Mg3Ti/a-Al2O3 stack, interfacial oxygen 7 nm⁻² by ML-r²SCAN (remark: a learned potential made the glass; this method failed a lab check) => effective work function 3.27 eV
AlIr on amorphous ZrO2 with 4.5 O/nm² between them by ML-r²SCAN (remark: a learned potential made the glass; this method failed a lab check) => effective work function 4.36 eV
crystalline Ni3Pt/a-Al2O3 stack, interfacial oxygen 4.5 nm⁻² by ML-r²SCAN (remark: a learned potential made the glass; this method failed a lab check) => effective work function 5.97 eV
CuZr/a-ZrO2 stack by ML-r²SCAN (remark: a learned potential made the glass; this method failed a lab check) => effective work function 3.72 eV
largely disordered Ca3Ir/a-Al2O3 stack, interfacial oxygen 7 nm⁻² by ML-r²SCAN (remark: a learned potential made the glass; this method failed a lab check) => effective work function 3.21 eV
Os3Pt/a-ZrO2 stack by ML-r²SCAN (remark: a learned potential made the glass; this method failed a lab check) => effective work function 4.66 eV
Mn3Ba on amorphous Al2O3 with 2 O/nm² between them by ML-r²SCAN (remark: a learned potential made the glass; this method failed a lab check) => effective work function 3.25 eV
Cd3Os/a-HfO2 stack by ML-r²SCAN (remark: a learned potential made the glass; this method failed a lab check) => effective work function 3.79 eV